formula, symmetry, method, resistivity times mean free path along worst axis [×10⁻¹⁶ Ω m²]
intermetallic BaSrIr, R-3m, ML-r2SCAN, 36
strontium magnesium germanide (Sr3MgGe2), P4/mmm, ML-r2SCAN, 79
niobium platinum antimonide (Nb5Pt2Sb), Fmmm, ML-r2SCAN, 21
mercury gold nitride (Hg3AuN8), P2/m, ML-r2SCAN, 171